ML-r2SCAN gives a-Al<sub>2</sub>O<sub>3</sub> covered by Sr<sub>3</sub>Ru, interfacial oxygen 7 nm⁻² (remark: a learned potential made the glass; this method failed a lab check) an EWF of 3.22 eV. ML-r2SCAN gives a-HfO<sub>2</sub> covered by crystalline HfMoC<sub>2</sub> (remark: a learned potential made the glass; this method failed a lab check) an EWF of 4.15 eV.